props['DyTe2ClO5']['ML-estimated atomic volume Ω'] = '16.02 Å^3'

props['CaBa3As2O9']['ML-estimated atomic volume Ω'] = '15.38 Å^3'

props['Au2HgCl8']['ML-estimated atomic volume Ω'] = '27.2 Å^3'

props['InNi2MoO6']['ML-estimated atomic volume Ω'] = '10.94 Å^3'

props['H4IrC6Cl3']['ML-estimated atomic volume Ω'] = '14.59 Å^3'

props['Tb2V6Si4Au']['ML-estimated atomic volume Ω'] = '16.05 Å^3'

props['CoCs2AsClO4 (space group Pnma, #62)']['ML-estimated atomic volume Ω'] = '20.9 Å^3'

props['TlH2Au6OF6']['ML-estimated atomic volume Ω'] = '15.70 Å^3'

props['Be2NiBO3F3']['ML-estimated atomic volume Ω'] = '10.08 Å^3'

props['Al3NdB']['ML-estimated atomic volume Ω'] = '17.93 Å^3'